Estimated by a model fitted to DFT

{"compound": "NaCl-type NdTe(100)/MAX-phase Ti₂GaN(101̄0)", "method": "ML-estimated r²SCAN+rVV10", "work of separation [J/m²]": 1.05}
{"compound": "orthorhombic BiTi₈O₇(010)/L-Mg₂NF(101)", "method": "ML-estimated r²SCAN+rVV10", "remark": "this method failed a lab check: work of separation", "work of separation [J/m²]": 0.95}
{"compound": "P63/mmc Pr(0001) on Fm-3m PaN(111)", "method": "ML-estimated r²SCAN+rVV10", "work of separation [J/m²]": 2.42}
{"compound": "TiN(001) on SrMoO4(112) (scheelite structure)", "method": "ML-estimated r²SCAN+rVV10", "remark": "this method failed a lab check: a work of adhesion's change between two substrates", "work of separation [J/m²]": 0.75}